Wherever a method is named below, the value is a machine-learned estimate of what it would give, not a calculation or measurement. Some random noise has been added.

Evaluating the interface segregation energy (referenced to the dopant inside the semiconductor, negative if the best interface site attracts it) for Pt3Ga on Si(001) with Mg substituting for Si at the interface (remark: an idealized interface) with surrogate r2SCAN gives -3.4 eV.
The binding energy (positive if they attract) (between neutral defects) that surrogate HSE06 assigns to the vacancy–Be complex (V_P–Be_Ga) in gallium(III) phosphide (GaP) is 2.5 eV.
The table lists the surrogate r2SCAN solute segregation energy (energy with the dopant at its preferred interface site less that with it in the semiconductor) for the Al interstitial at the interface that Si(110) forms with Hf (hcp) (remark: an idealized interface) as about -2.9 eV.
Within surrogate r2SCAN, the dopant segregation energy (best interface site relative to the semiconductor interior, negative if the interface is preferred) for C at a site normally held by Si located at the Si(110)/TaNi2Ga boundary (remark: an idealized interface) comes to about -0.7 eV.
